# Values estimated by a neural network for materials that may not exist

With ML-r²SCAN, we obtain for the (001) surface of Tl4UO5 in I4/m (from the bulk band edges) a VBM depth below vacuum of 4.69 eV.
With ML-r²SCAN, we obtain for the (11-1) facet of Ca2O6RuSn in P2_1/c (from the bulk band edges) a VBM depth below vacuum of 4.46 eV.
With ML-HSE06, we obtain for the (11-20) facet of Ca8O14Ta2Zn in R3c (from the bulk band edges) a VBM depth below vacuum of 5.14 eV.
Calculations on the (001) facet of Al2AsP in I-42d (from the bulk band edges) with ML-HSE06 yield a VBM depth below vacuum of 5.95 eV.
Calculations on the (10-10) facet of calcium hydroxychloride in P6_3mc (from the bulk band edges) with ML-r²SCAN yield a VBM depth below vacuum of 7.62 eV.
Calculations on the (10-11) facet of Ga2MgS2 in R-3m (from the bulk band edges) with ML-r2SCAN+rVV10 yield a VBM depth below vacuum of 4.39 eV.
Calculations on the (20-1) facet of O24Sb3V7 in P1 (from the bulk band edges) with ML-HSE06 yield a VBM depth below vacuum of 8.40 eV.
Calculations on the (001) facet of Cl3H2Tl in C2/c (from the bulk band edges) with ML-r²SCAN yield a VBM depth below vacuum of 7.03 eV.
Calculations on the (010) facet of O6Sr2TaYb in P2_1/c (from the bulk band edges) with ML-r²SCAN yield a VBM depth below vacuum of 5.89 eV.
Calculations on the (110) facet of Ge2Nb2PtRu in I-42d (from the bulk band edges) with ML-r²SCAN yield a VBM depth below vacuum of 4.63 eV.
With ML-HSE06, we obtain for the (101) surface of CsK2CoO2 in I4/mmm (from the bulk band edges) a VBM depth below vacuum of 2.21 eV.
Calculations on the (101) facet of RaS3Te in Pnma (from the bulk band edges) with ML-r2SCAN+rVV10 yield a VBM depth below vacuum of 5.20 eV.
With ML-r2SCAN+rVV10, we obtain for the (010) facet of AgCaLaS3 in Cmcm (from the bulk band edges) a VBM depth below vacuum of 4.28 eV.
With ML-HSE06, we obtain for the (20-1) surface of Zr2PtS6 in C2/m (from the bulk band edges) a VBM depth below vacuum of 6.63 eV.
With ML-r2SCAN+rVV10, we obtain for the (01-1) facet of C4H10NO5P in P-1 (from the bulk band edges) a VBM depth below vacuum of 6.79 eV.
Calculations on the (10-1) facet of FeN4PZn2 in P2_1 (from the bulk band edges) with ML-HSE06 yield a VBM depth below vacuum of 5.90 eV.
With ML-HSE06, we obtain for the (001) facet of Al2Ba3O8 in C2 (from the bulk band edges) a VBM depth below vacuum of 4.50 eV.
Calculations on the (001) facet of CrF5Rb2 in Pnma (from the bulk band edges) with ML-HSE06 yield a VBM depth below vacuum of 6.06 eV.
Calculations on the (100) facet of Al3CuP2Se2 in P-4m2 (from the bulk band edges) with ML-HSE06 yield a VBM depth below vacuum of 5.70 eV.
With ML-HSE06, we obtain for the (130) facet of AlBi2Cs2Na in Ibam (from the bulk band edges) a VBM depth below vacuum of 2.95 eV.
Calculations on the (110) facet of Cl4O2Rb2Sb in C2/m (from the bulk band edges) with ML-r2SCAN+rVV10 yield a VBM depth below vacuum of 6.49 eV.
With ML-HSE06, we obtain for the (10-11) facet of Ag2BaCaP2 in P-3m1 (from the bulk band edges) a VBM depth below vacuum of 2.45 eV.
With ML-r²SCAN, we obtain for the (10-1) facet of AcO5SbZn in C2/c (from the bulk band edges) a VBM depth below vacuum of 6.42 eV.
Calculations on the (01-12) surface of Hg2FeLa3O8 in R-3m (from the bulk band edges) with ML-HSE06 yield a VBM depth below vacuum of 5.51 eV.